Surrogate-model predictions

corundum (Al2O3), Cr_i-La_Al pair by estimated HSE06 (remark: shallow levels aren't counted) -> (0/+1) thermodynamic transition level below the conduction band edge 2.84 eV
SiGe [F-43m], Cd migration by the interstitial mechanism, ordered zinc-blende, charge +2 by ML-estimated r²SCAN -> migration barrier 0.57 eV
2H-MoS2 [P63/mmc], F on S's site next to Re on Mo's site by ML-predicted HSE06 (remark: shallow levels aren't counted) -> (0/+1) thermodynamic transition level above the valence band edge 0.53 eV
GaAs, Hf_Ga-Ga_As pair by ML-HSE06 -> pairing energy (positive if bound) for (Ga_As-Hf_Ga)^-1 formed from Ga_As^-2 + Hf_Ga^+1 0.91 eV
WC-type TaN [P-6m2], I–vacancy pair moving on the N sublattice by estimated r²SCAN -> migration barrier 5.07 eV
zincblende BAs [F-43m], interstitial Zr diffusion, 4+ charge state by ML-estimated HSE06 -> migration barrier 2.96 eV
rhombohedral LiTaO3 [R3c], interstitial W diffusion, 4+ charge state by estimated HSE06 -> migration barrier 2.94 eV
InP, Mg_In-Ge_In pair by surrogate HSE06 -> pairing energy (positive if bound) for Fermi level in the middle of the gap 0.29 eV
wurtzite AlN [P63mc], B on Al's site next to interstitial vanadium (V, which isn't a vacancy) by estimated HSE06 (remark: shallow levels aren't counted) -> (+1/+2) thermodynamic transition level above the valence band edge 2.71 eV
tetragonal ZrO2 [P4_2/nmc], interstitial Mo diffusion, 4+ charge state by ML-r²SCAN -> migration barrier 1.99 eV
β-Ga2O3 [C2/m], interstitial Co diffusion, 2+ charge state by ML-estimated r²SCAN -> migration barrier 0.33 eV
bulk 2H-WS2 [P6_3/mmc], interstitial Mo diffusion, 1+ charge state by estimated r²SCAN -> migration barrier 1.24 eV
cubic Y2O3, Na_i-C_i pair by ML-estimated HSE06 (remark: shallow levels aren't counted) -> (+3/+5) thermodynamic transition level above the valence band edge 2.06 eV
Ge, Be_i-Cl_Ge pair by surrogate HSE06 (remark: shallow levels aren't counted) -> (+1/+3) thermodynamic transition level below the conduction band edge 0.7 eV
ZnTe, interstitial B diffusion, 3+ charge state by surrogate r²SCAN -> migration barrier 0.87 eV
low quartz (SiO2), Zn_Si-Ga_Si pair by surrogate HSE06 (remark: shallow levels aren't counted) -> (-1/0) thermodynamic transition level above the valence band edge 1.8 eV